compound & symmetry & method & K$_0$ [GPa] \\
\hline
tetragonal Co$_2$HfSnO$_6$ & #98 & ML-r²SCAN+U & 168 \\
Ta5Ge6 & Cmmm & ML-PBEsol & 175 \\
CsCoP & P4/nmm & ML-r²SCAN+rVV10 & 24 \\
VMoCr14 & #65 & ML-r2SCAN & 114 \\
Cd3PtS4 & P-43m & ML-r²SCAN+rVV10 & 69 \\
orthorhombic Nd$_2$ZrTi$_9$N$_3$ & #63 & ML-r²SCAN+rVV10 & 119 \\
cubic V$_2$FeIr & #225 & ML-r2SCAN & 210 \\
LaGa2CrS6 & R3 & ML-r2SCAN & 77 \\